Approximate values from a learned model (not first-principles results):

With ML-r2SCAN+rVV10 and r2SCAN, we obtain for Sr2ZnAsP [Cmc2_1, orthorhombic] an electron polaron binding energy of 16 meV.
With ML-r2SCAN+rVV10 with HSE06 band edges, we obtain for the CdCl2(0001)/rhombohedral MoS2(0001) heterojunction a CBM of the film relative to the substrate of 0.37 eV.
With ML-r2SCAN with spin–orbit coupling, we obtain for C15H17FP2O2 [P-1, triclinic] a spin-orbit-induced spin splitting in the valence band of 0.00 meV.
With ML-DFT (r2SCAN), we obtain for Rb4BaSnGe2IrO10 [Cmcm, orthorhombic] an average energy of the polar longitudinal-optic modes of 34.7 meV.